Surrogate-model predictions for real and hypothetical materials (not simulated directly).

Crystal  Symmetry  System  Theory  Remark  Result
ErMn₄B  #8  -  ML-DFT-r2SCAN  -  intrinsic resistivity at 300 K 116 uOhm cm
ZrRu₂O₅  #14  -  ML-DFT-r2SCAN  -  estimated energy band gap 0.00 eV
Ca₂YTm₃  #164  -  ML-DFT-r2SCAN  -  rigidity modulus 20.5 GPa
TiIr₃(100)/Cu₂SiSe₃(010) contact  -  -  ML-r²SCAN+rVV10 with HSE06 band edges  this method failed a lab check  electron barrier height 0.53 eV
Zr₄NSe₅  #12  -  ML-DFT-r2SCAN  -  intrinsic resistivity at 300 K 126 uOhm cm
BeZnSn₂As₄  #82  point defect Al_Zn  ML-r²SCAN with HSE06 band edges  further charges may be stable  ε(0/+) − Ev 1.11 eV
AlAs₁₋ₓSbₓ (x = 0.3125)/InₓAl₁₋ₓP (x = 0.25) heterojunction grown on AlAs(001)  -  -  ML-HSE06+SOC  this method failed a lab check  conduction band offset Ec(In₀.₂₅Al₀.₇₅P) − Ec(AlAs₀.₆₈₇₅Sb₀.₃₁₂₅) -0.16 eV
TbMn₂Ge₂  #139  -  ML-DFT-r2SCAN  4f levels left out  estimated energy band gap 0.00 eV